Output of a DFT surrogate (not simulated directly):

When C4H8SrO10P2 (space group P2/c) is calculated with ML-DFT-r2SCAN, the r2SCAN band gap without spin-orbit coupling is 5.5 eV. We ran ML-DFT-r2SCAN on C10Cs12N4O2WZn (space group P-1) and found that its r2SCAN band gap without spin-orbit coupling is 1.6 eV. We ran ML-DFT-r2SCAN on C8H14PdCl2N6O4 (space group P-1) and found that its r2SCAN band gap without spin-orbit coupling is 2.5 eV. We ran ML-DFT-r2SCAN on Cs2RbScBi2 (space group Ibam) and found that its r2SCAN band gap without spin-orbit coupling is 1.0 eV. When Ca3GeO (space group Pnma) is calculated with ML-DFT-r2SCAN, the r2SCAN band gap without spin-orbit coupling is 0.5 eV. We ran ML-DFT-r2SCAN on La2ZrS5 (space group Pnma) and found that its r2SCAN band gap without spin-orbit coupling is 1.5 eV. We ran ML-DFT-r2SCAN on K3TcH8 (space group I-42m) and found that its r2SCAN band gap without spin-orbit coupling is 2.6 eV. When Cs2Be3Se4 (space group Ibam) is calculated with ML-DFT-r2SCAN, the r2SCAN band gap without spin-orbit coupling is 3.3 eV. When C14H13ClOS (space group I4/m) is calculated with ML-DFT-r2SCAN, the r2SCAN band gap without spin-orbit coupling is 3.4 eV. When KLaGeS4 (space group P21/m) is calculated with ML-DFT-r2SCAN, the r2SCAN band gap without spin-orbit coupling is 2.7 eV. When K2Re3S6 (space group C2/c) is calculated with ML-DFT-r2SCAN, the r2SCAN band gap without spin-orbit coupling is 1.7 eV. We ran ML-DFT-r2SCAN on KGa3Cr2O8(OH)6 (space group Fm-3m) and found that its r2SCAN band gap without spin-orbit coupling is 2.9 eV.